Compound	Space group	Case	Method	Remark	Transition level above valence band (+1/0) [eV]
CaO	P6₃mc	Li_Ca	ML-r²SCAN with HSE06 band edges	further charges may be stable	0.57
Ni6MnO8	Fm-3m	interstitial O	ML-r²SCAN with HSE06 band edges	further charges may be stable	1.00
Na₂CdGeO₄	Pc	S_Ge	ML-r²SCAN with HSE06 band edges	further charges may be stable	2.29
MgCd₂O₃	P3̄m1	V_O	ML-DD-RSH-CAM	further charges may be stable	2.75